Estimates for ideal, clean interfaces

Formula  Functional  Remark  Result
Mo5Si3(101) on a NbB(010) substrate  ML-predicted r²SCAN+rVV10  -  interface separation energy 5.44 J m-2
Pb(111) on top of YB-terminated aluminium diboride-type YB2(11−21)  ML-predicted r²SCAN+rVV10  this method has passed no lab check, and failed one on pairs that react  work of interfacial separation per unit area 1.32 J m-2
ZrN(100) on a Bi12GeO20(100) substrate  ML-predicted r²SCAN+rVV10  this method failed a lab check: work of separation  interface separation energy 2.07 J m-2
Pmmn Cu3Al(001) on R-3m RbSmO2(10-14)  ML-predicted r²SCAN+rVV10  this method failed a lab check: work of separation  interface separation energy 0.99 J m-2